ML estimates for known or invented materials

Compound; Space group; Method; Volume-normalized absorption cross section of a small nanosphere in water (400–700 nm) [μm²/μm³]
Mn4Co3Ir; P4/mmm; ML-DFT-r2SCAN; 8.98